Machine-learning estimates, not calculations

Q: What does estimated r²SCAN+rVV10 give for Pb(111) on TiC(001) (rock salt structure) (remark: this method has passed no lab check, and failed one on pairs that react)?
A: The work of separation is 1.12 J/m^2.

Task: estimate the estimated r²SCAN+rVV10 result for Fd-3m LaNi2(111) on F-43m TmNiSb(100) (remark: this method failed a lab check: work of separation).
Answer: work of separation 2.27 J/m^2

Q: What does estimated r²SCAN+rVV10 give for a film of Ti₂Se(110) (Pnnm) on NdCd(110) (Pm3̄m)?
A: The work of separation is 2.47 J/m^2.

Task: estimate the estimated r²SCAN+rVV10 result for a film of cadmium chloride (0001) (R3̄m) on tellurium(101̄0) (P3₁21).
Answer: work of separation 0.18 J/m^2

Task: estimate the estimated r²SCAN+rVV10 result for a film of ZrMo₂(111) (Fd3̄m) on tantalum ditelluride (201̄) (C2/m).
Answer: work of separation 2 J/m^2

Task: estimate the estimated r²SCAN+rVV10 result for a film of YPt₃(100) (Pm3̄m) on nickel antimonide (0001) (P6₃/mmc).
Answer: work of separation 3.53 J/m^2

Task: estimate the estimated r²SCAN+rVV10 result for a film of barium aluminate (0001) (P6₃22) on barium fluoride (111) (Fm3̄m).
Answer: work of separation 1.28 J/m^2

Q: What does estimated r²SCAN+rVV10 give for a film of ruthenium(101̄1) (P6₃/mmc) on SrZnF₄(101) (I4₁/a) (remark: this method failed a lab check: work of separation)?
A: The work of separation is 1.12 J/m^2.

Task: estimate the estimated r²SCAN+rVV10 result for a film of rubidium fluoride (100) (Fm3̄m) on TlErS₂(0001) (R3̄m).
Answer: work of separation 0.16 J/m^2

Task: estimate the estimated r²SCAN+rVV10 result for a film of yttrium orthovanadate (100) (I4₁/amd) on indium monoselenide (0001) (P6̄m2).
Answer: work of separation 0.28 J/m^2

Q: What does estimated r²SCAN+rVV10 give for a film of tungsten disilicide (001) (I4/mmm) on Ba₂OTe(001) (P4/nmm) (remark: this method failed a lab check: work of separation)?
A: The work of separation is 0.68 J/m^2.

Q: What does estimated r²SCAN+rVV10 give for P4/nmm CuMnAs(001) on R-3m Y2C(10-14)?
A: The work of separation is 2.62 J/m^2.

Q: What does estimated r²SCAN+rVV10 give for a film of CuAu₃(100) (Pm3̄m) on K₂MgH₄(001) (I4/mmm) (remark: this method failed a lab check: work of separation)?
A: The work of separation is 1.04 J/m^2.

Q: What does estimated r²SCAN+rVV10 give for a film of magnesium stannide (111) (Fm3̄m) on zirconia(111) (Fm3̄m)?
A: The work of separation is 0.82 J/m^2.

Task: estimate the estimated r²SCAN+rVV10 result for a film of TiRu(100) (Pm3̄m) on tin disulfide (0001) (P3̄m1) (remark: this method failed a lab check: work of separation).
Answer: work of separation 4.05 J/m^2

Task: estimate the estimated r²SCAN+rVV10 result for Fmmm Cs2P3(001) on P63/mmc MoTe2(0001).
Answer: work of separation 0.24 J/m^2

Task: estimate the estimated r²SCAN+rVV10 result for a film of palladium silicide (101̄0) (P6̄2m) on InGaO₃(101̄2) (P6₃/mmc) (remark: this method failed a lab check: work of separation).
Answer: work of separation 2.46 J/m^2

Task: estimate the estimated r²SCAN+rVV10 result for a film of gallium selenide (0001) (P6̄m2) on BaAu₂P₄(001) (Fddd).
Answer: work of separation 0.24 J/m^2

Task: estimate the estimated r²SCAN+rVV10 result for a film of niobium-tin(110) (Pm3̄n) on ZrW₂(110) (Fd3̄m).
Answer: work of separation 6.75 J/m^2

Task: estimate the estimated r²SCAN+rVV10 result for a film of barium titanate (110) (P4mm) on BaMg₂As₂(0001) (P3̄m1).
Answer: work of separation 0.97 J/m^2

Task: estimate the estimated r²SCAN+rVV10 result for a film of zirconium nitride (100) (Fm3̄m) on LiC(101) (Immm) (remark: this method failed a lab check: work of separation).
Answer: work of separation 1.3 J/m^2

Task: estimate the estimated r²SCAN+rVV10 result for a film of VIr₃(100) (Pm3̄m) on LaRu₂(110) (Fd3̄m).
Answer: work of separation 4.96 J/m^2

Task: estimate the estimated r²SCAN+rVV10 result for a film of indium monotelluride (111) (Fm3̄m) on PbTi₃O₇(001) (P2₁/m) (remark: this method failed a lab check: work of separation).
Answer: work of separation 0.58 J/m^2

Task: estimate the estimated r²SCAN+rVV10 result for Fm-3m CoSi2(110) on Fd-3m YIr2(110).
Answer: work of separation 4.5 J/m^2